{"compound": "RaThN2", "space_group": "P63/mmc, hexagonal", "method": "ML-r2SCAN", "formation energy [eV per atom]": -1.27}
{"compound": "LuGeBiO5", "space_group": "I41/amd", "method": "ML-HSE06", "electronic permittivity": 4.27}
{"compound": "Cs2Na6Ce4MoW3O24", "space_group": "R3", "method": "ML-r2SCAN+U", "hole mass [m_e]": 8.4}
{"compound": "Ni3(VO4)2", "space_group": "P21/c, monoclinic", "system": "(100) surface, from the bulk band edges", "method": "ML-r2SCAN+U", "ionization energy [eV]": 8.05}
{"compound": "PbZrO3/CaZr0.75Sn0.25O3 heterojunction on LaAl0.5Y0.5O3(001)", "method": "an ML model of a dielectric-dependent hybrid + spin-orbit coupling", "remark": "this method failed a lab check", "electron barrier from the first layer into the second [eV]": 1.81}
{"compound": "Ca3Cu7Ag4", "space_group": "C2/m, monoclinic", "system": "(010) surface", "method": "ML-RPBE", "adsorption energy of H by RPBE [eV]": -0.27}
{"compound": "film of VNi3(112) (I4/mmm) on Au2O3(010) (Fdd2), lattice match 2", "method": "ML-r2SCAN+rVV10 with HSE06 band edges", "remark": "this method failed a lab check", "electron barrier [eV]": 1.23}
{"compound": "1L-PdSe2 contacted by Td-WTe2", "method": "ML-r2SCAN+rVV10", "unrelaxed work of separation [J/m²]": 0.28}
{"compound": "Ti3Ge2Zn", "space_group": "P63/m, hexagonal", "method": "ML-r2SCAN", "bulk modulus [GPa]": 127}
{"compound": "Ba4Zn3Cu3Ag4", "space_group": "I-4m2", "method": "ML-r2SCAN", "shear modulus [GPa]": 13.1}
{"compound": "TlBC4As4", "space_group": "I41/a, tetragonal", "method": "ML-r2SCAN", "hole mass [m_e]": 0.97}
{"compound": "SrNbIrO5", "space_group": "P-1, triclinic", "method": "ML-r2SCAN+U", "hole mass [m_e]": 2.08}